Note: every value here is a machine-learned estimate of the named method's result; none was calculated or measured. Some random noise has been added.

For Al substituting for Si sitting between the Ta film and the SiGe(110) surface (remark: an idealized interface), the ML-r2SCAN segregation energy (dopant energy at the best interface site minus that inside the semiconductor) is -0.8 eV.
For the segregation energy (negative when the best interface site is more stable than a site inside the semiconductor) of an extra Hf atom between lattice sites at the junction of ZrSi2 (C49) and Ge(110) (remark: an idealized interface), ML-r2SCAN yields -2.47 eV.
The table lists the ML-r2SCAN+rVV10 separation energy per unit area (after relaxation, impurity kept on the side that minimizes the energy) for Zr(0001) on TiSi(110) (FeB structure) with Zr at a dose of 2.7e14 cm^-2 where the two meet (remark: this method has passed no lab check, and failed one on pairs that react) as 3.2 J/m2.
The work of separation for W(110) on rock salt-type ZrC(001) with F at 0.42 monolayer coverage between them (remark: this method has passed no lab check, and failed one on pairs that react), according to ML-r2SCAN+rVV10, is 1.6 J/m2.
Evaluating the segregation energy (minimum dopant energy over interface sites minus its energy within the semiconductor) for Ga at a site normally held by Si at the boundary between Si(001) and a film of ErAs (remark: an idealized interface) with ML-r2SCAN gives -1.0 eV.
For the segregation energy (dopant energy at the best interface site minus that inside the semiconductor) of interstitial W at an interface site in the V3Si/Si(110) stack (remark: an idealized interface), ML-r2SCAN yields about -2.8 eV.
For an interface holding Mg at a coverage of 0.38 ML between Na(110) and N-ended TaN(11-21) (ε-TaN structure) (remark: not checked against measurements), the relaxed adhesion energy (work per area to split the interface, minimized over which surface keeps the impurity) at the ML-r2SCAN level of theory is about 0.9 J/m2.
Within ML-HSE06, the pair binding energy for S substituting for P and Ba occupying one Ga site side by side in zinc-blende GaP (remark: all defects neutral) comes to 2.6 eV.
For a system consisting of an interface between VSi2 and SiGe(001) containing the F interstitial (remark: an idealized interface), the ML-r2SCAN segregation energy (best interface site versus semiconductor bulk, negative values favour pile-up) is -1.4 eV.
The interface segregation energy that ML-r2SCAN assigns to N substituting for Ge at the Ge(001) face beneath a layer of Ir2Si (Co2Si type) (remark: an idealized interface) is -0.48 eV.
In the ML-HSE06 description of Zn substituting for Ge and one Ni atom in place of a host Ge atom side by side in germanium (remark: all defects neutral), the pairwise binding energy is 0.2 eV.
Method: ML-r2SCAN; property: segregation energy (negative when the best interface site is more stable than a site inside the semiconductor); structure: one Ti atom in an interstitial position sitting between the Mo film and the Si(110) surface (remark: an idealized interface); value: -2.6 eV.
Question: For a pair of adjacent defects in Cu2O (Pn-3m) comprising one Pd atom in an interstitial position and La at a site normally held by Cu, what is the pair dissociation energy (energy needed to split the neutral pair into isolated neutral defects) in ML-HSE06? Answer: 1.1 eV.
Estimated pairwise binding energy for germanium containing an interstitial Na atom and substitutional Co as nearest neighbours (remark: all defects neutral) (ML-HSE06): 1.0 eV.
We report the ML-r2SCAN dopant segregation energy (positive if the dopant prefers the semiconductor interior to every interface site) for an extra O atom between lattice sites in the interfacial region of Zr5Ge3/Ge(111) (remark: an idealized interface) as -1.9 eV.
Applied to a single Bi atom replacing F paired with Sb on the F sublattice at nearest-neighbour distance in fluorite CaF2 (remark: all defects neutral), ML-HSE06 gives the pair binding energy as 2.14 eV.
